Estimates, from a fitted model

# ML-estimated highest optical mode frequency [meV]; ML-estimated modulus of rigidity [GPa]; ML-estimated θ_D [K]
NiAl2Se4 [P-3m1]: 54.2 21.4 229
Cu3Sn2S2: 36.6 27.3 244
Lu3Pd4: 23.1 35.1 212
TbSiS: 46.3 57 377
Ba3V2CdO9: 109 40.6 347
Mn2O9Sr3Te: 88.7 64 441
BeRh1.9917V0.0067Fe0.0013In0.0003O4: 96.1 78 495
KCPO: 241 8.1 230